Machine-learning estimates, not calculations

* Im-3m Mo(111) on Fddd Ag2SO4(001): ML-r2SCAN+rVV10 (remark: this method failed a lab check: work of separation) work per unit area to separate the interface into two free surfaces 2.26 J/m^2
* Ir$_2$Si (010)/ScB$_{12}$ (100) junction: ML-r2SCAN+rVV10 work per unit area to separate the interface into two free surfaces 3.89 J/m^2
* Ni$_5$Ge$_3$ (100)/Ca (111) junction: ML-r2SCAN+rVV10 work per unit area to separate the interface into two free surfaces 2.49 J/m^2
* La(001) on ZnO(10−10) (wurtzite structure): ML-r2SCAN+rVV10 (remark: this method failed a lab check: a work of adhesion's change between two substrates) reversible work per unit area to separate the interface into two free surfaces 1.86 J/m^2
* Ga (111)/NbRu (101) junction: ML-r2SCAN+rVV10 work per unit area to separate the interface into two free surfaces 3.09 J/m^2
* Pd$_4$Se (110)/Au (100) junction: ML-r2SCAN+rVV10 work per unit area to separate the interface into two free surfaces 3.07 J/m^2
* PrH$_2$ (111)/tetragonal BaTiO$_3$ (100) junction: ML-r2SCAN+rVV10 (remark: this method failed a lab check: work of separation) work per unit area to separate the interface into two free surfaces 1.58 J/m^2
* Ru$_2$B$_3$ (10-12)/PdSi (011) junction: ML-r2SCAN+rVV10 work per unit area to separate the interface into two free surfaces 3.23 J/m^2
* P-421m BaS3(100) on P-3m1 Hf2N2S(0001): ML-r2SCAN+rVV10 work per unit area to separate the interface into two free surfaces 0.6 J/m^2
* trigonal SiO$_2$ (10-10)/TlCl (110) junction: ML-r2SCAN+rVV10 work per unit area to separate the interface into two free surfaces 1.51 J/m^2
* Pm-3m LaSn3(100) on Fm-3m LaSb(100): ML-r2SCAN+rVV10 work per unit area to separate the interface into two free surfaces 1.41 J/m^2
* HfMo$_2$ (111)/MnPS$_3$ (001) junction: ML-r2SCAN+rVV10 (remark: this method failed a lab check: work of separation) work per unit area to separate the interface into two free surfaces 2.75 J/m^2